Machine-learning estimates, not calculations

With surrogate r2SCAN+rVV10, we obtain for tetragonal Y2Ge2O7 (001) covered by tetragonal WSi2 (001) (remark: this method failed a lab check: work of separation) a work of separation of 1.55 J/m².
Calculations on tetragonal Ba4As2O (001) covered by cubic BaMoO3 (100) with surrogate r2SCAN+rVV10 (remark: this method failed a lab check: work of separation) yield a work of separation of 1.47 J/m².
Calculations on tetragonal Ta2Se (001) covered by hexagonal SrAg5 (0001) with surrogate r2SCAN+rVV10 yield a work of separation of 0.86 J/m².
Calculations on Ti(0001) on Zr-ended CaZrO3(010) (orthorhombic perovskite structure) with surrogate r2SCAN+rVV10 (remark: this method failed a lab check: a work of adhesion's change between two substrates) yield a work of separation of 2.43 J/m².
Calculations on orthorhombic BaGeO3 (001) covered by cubic ThTe (111) with surrogate r2SCAN+rVV10 (remark: this method failed a lab check: work of separation) yield a work of separation of 1.41 J/m².
Calculations on hexagonal MoN (11-20) covered by hexagonal Pr (0001) with surrogate r2SCAN+rVV10 yield a work of separation of 3.36 J/m².
Calculations on monoclinic LaTaO4 (001) covered by tetragonal W2B (101) with surrogate r2SCAN+rVV10 (remark: this method failed a lab check: work of separation) yield a work of separation of 2.09 J/m².
Calculations on P-6m2 WC(10-10) on I4/mmm Ca4As2O(101) with surrogate r2SCAN+rVV10 (remark: this method failed a lab check: work of separation) yield a work of separation of 1.57 J/m².
With surrogate r2SCAN+rVV10, we obtain for C2/m CuAl(001) on I4/mmm Gd2BiO2(001) a work of separation of 2.29 J/m².
With surrogate r2SCAN+rVV10, we obtain for cubic CuAu3 (100) covered by orthorhombic YGe (111) a work of separation of 2.49 J/m².
With surrogate r2SCAN+rVV10, we obtain for cubic TiPtSn (100) covered by cubic NbN (100) (remark: this method failed a lab check: work of separation) a work of separation of 1.83 J/m².
With surrogate r2SCAN+rVV10, we obtain for tetragonal FeNi (100) covered by cubic Y2C3 (110) a work of separation of 2.81 J/m².
Calculations on tetragonal Cu2ZnGeS4 (001) covered by tetragonal Ca2ZnN2 (001) with surrogate r2SCAN+rVV10 yield a work of separation of 1.27 J/m².
With surrogate r2SCAN+rVV10, we obtain for orthorhombic FeSe2 (001) covered by TiSi2 (010) (Fddd) (remark: this method failed a lab check: work of separation) a work of separation of 2.36 J/m².
With surrogate r2SCAN+rVV10, we obtain for hexagonal BaAgSb (0001) covered by tetragonal Ta2Si (112) (remark: this method failed a lab check: work of separation) a work of separation of 1.52 J/m².
Calculations on hexagonal MnSb (10-11) covered by hexagonal Hf5Ge3 (0001) with surrogate r2SCAN+rVV10 yield a work of separation of 2.78 J/m².